Estimates, from a fitted model

# ML-estimated band gap [eV]; ML-estimated highest phonon frequency [cm⁻¹]; ML-estimated mean atomic volume [Å^3]
Cs3PCr3O13 = 2.11 1115 18.70
Ag2HgGeSe4 = 0.95 281 25.8
CuPt1.08Rh0.92S4 = 0.62 384 17.20
F-43m RbTlGe = 0.12 175 34.2
ZnBaI4 = 4.16 174 41.3
MgBiO3 = 2.14 605 12.41
Ge0.92Li2O6Pt0.08Te = 3.62 778 10.38
HoErO3 = 5.79 623 13.93
F-43m Zn0.39Mg0.61Se = 3.54 305 24.6
K3Er6BrS10 = 2.98 306 25.8
BiGaS3 = 1.83 387 24.2
KCs2PrCl6 = 6.41 264 35.9
Ge0.25Sn0.75P = 0.53 301 21.9
Fm-3m NiS0.05O0.95 = 3.44 465 9.28
Ge0.2Te0.2Sr0.8Se0.8 = 1.97 201 29.7
I4/mmm Ba2Na2CoSe2O2 = 1.78 502 21.7
Ti2O0.9N2.1 = 1.46 759 10.44
Na2ZnGe2Se5.52Te0.48 = 2.18 324 26.5
Fe3Se3O10 = 2.53 857 13.01
C2/m Sr2Zn(BO3)2 = 5.64 1288 11.59
Na1.6Ag0.4ZrSi2O7 = 4.81 1076 12.82
YPSe2O8 = 5.35 1059 13.53
Rb2ZrCl4F2 = 5.08 492 25.9
BaCs2Ge0.95Sn0.05Se3S = 2.81 367 34.6